{"compound": "Ga3ZnLa3Ge2", "space_group": "P-62m", "method": "ML-r2SCAN", "single-crystal elastic constant C13 [GPa]": 47}
{"compound": "Sc8CP3Se4", "space_group": "P3m1", "method": "ML-r2SCAN", "single-crystal elastic constant C13 [GPa]": 55}
{"compound": "Rb3AcPbI8", "space_group": "P42/m", "method": "ML-r2SCAN+rVV10", "single-crystal elastic constant C13 [GPa]": 10}
{"compound": "Al4WLa", "space_group": "Cm", "method": "ML-r2SCAN", "single-crystal elastic constant C13 [GPa]": 51}
{"compound": "ScLa2Se3", "space_group": "P-3m1", "method": "ML-r2SCAN+rVV10", "single-crystal elastic constant C13 [GPa]": 71}
{"compound": "Au4W2Ta3", "space_group": "I4/mmm", "method": "ML-r2SCAN", "single-crystal elastic constant C13 [GPa]": 170}
{"compound": "Mn6AlGa9Pt4", "space_group": "P4mm", "method": "ML-r2SCAN", "single-crystal elastic constant C13 [GPa]": 90}
{"compound": "Sb5CoRu2", "space_group": "P-4m2", "method": "ML-r2SCAN", "single-crystal elastic constant C13 [GPa]": 68}
{"compound": "InY3S", "space_group": "Pnma", "method": "ML-r2SCAN+rVV10", "single-crystal elastic constant C13 [GPa]": 43}
{"compound": "AlGaCaS4", "space_group": "P4/nbm", "method": "ML-r2SCAN+rVV10", "single-crystal elastic constant C13 [GPa]": 23}
{"compound": "Al2Te2S", "space_group": "C2/m", "method": "ML-r2SCAN+rVV10", "single-crystal elastic constant C13 [GPa]": 9}
{"compound": "Hg6Cd3Te2Se6S", "space_group": "Cmc21", "method": "ML-r2SCAN", "single-crystal elastic constant C13 [GPa]": 39}
{"compound": "Ti6Ge", "space_group": "P63/m", "method": "ML-r2SCAN", "single-crystal elastic constant C13 [GPa]": 82}
{"compound": "AlCu2Mg2", "space_group": "Cmmm", "method": "ML-r2SCAN", "single-crystal elastic constant C13 [GPa]": 52}
{"compound": "LaMnAl4", "space_group": "Cmcm", "method": "ML-r2SCAN", "single-crystal elastic constant C13 [GPa]": 48}
{"compound": "PtNi3Ce4", "space_group": "Pm", "method": "ML-r2SCAN", "single-crystal elastic constant C13 [GPa]": 58}